Estimated by a model fitted to DFT

formula	system	theory	binding energy (positive if they attract) (Mn_Ga(+1) + Fe_i(+1) → Mn_Ga–Fe_i(+2)) [eV]
hexagonal GaN	manganese–iron defect pair (Mn_Ga–Feᵢ)	surrogate HSE06	0.92